compound  functional  remark  work of separation [J/m²]
mullite-type Bi₂Al₄O₉(100)/cubic barium zirconate (100)  ML-r²SCAN+rVV10  this method failed a lab check  0.89
P4/nmm BaHBr(101) on P4mm BaTiO3(100)  ML-r²SCAN+rVV10  this method failed a lab check  0.92
CsCl-type LiTl(100)/B1 sodium iodide (100)  ML-r²SCAN+rVV10  this method failed a lab check  0.34
Fd-3m C(110) on R-3m MgAl2Se4(0001)  ML-r²SCAN+rVV10  this method failed a lab check  0.27
Pm-3m CoAl(110) on Fm-3m Sr2ZnWO6(110)  ML-r²SCAN+rVV10  this method failed a lab check  1.40
body-centered tetragonal indium(101)/orthorhombic germanium selenide (100)  ML-r²SCAN+rVV10  this method failed a lab check  0.52
Fm-3m YB12(110) on Fm-3m HfO2(111)  ML-r²SCAN+rVV10  this method failed a lab check  1.81
cubic barium fluoride (111)/rhombohedral strontium cyanamide (112̄0)  ML-r²SCAN+rVV10  this method failed a lab check  0.67
hexagonal tungsten mononitride (101̄0)/tetragonal AgLaOS(001)  ML-r²SCAN+rVV10  this method failed a lab check  0.95
monoclinic bismuth disulfide (101̄)/orthorhombic thallium fluoride (100)  ML-r²SCAN+rVV10  this method failed a lab check  0.34
I4/mmm NbPd3(001) on Imm2 SrSi6N8(100)  ML-r²SCAN+rVV10  this method failed a lab check  3.21
monoclinic zinc metasilicate (100)/cubic cesium tellurium chloride (111)  ML-r²SCAN+rVV10  this method failed a lab check  0.59
tetragonal niobium phosphide (101)/hexagonal zinc sulfide (0001)B [4H polytype], fit 2  ML-r²SCAN+rVV10  this method failed a lab check  1.58
face-centered cubic silver(111)/tetragonal Ti₅Te₄(110)  ML-r²SCAN+rVV10  this method failed a lab check  1.03
indium monoselenide (0001) [P6̄m2]/tetragonal barium triselenide (101), fit 2  ML-r²SCAN+rVV10  this method failed a lab check  0.26
tetragonal tin(110)/monoclinic vanadium pentoxide (001)  ML-r²SCAN+rVV10  this method failed a lab check  1.06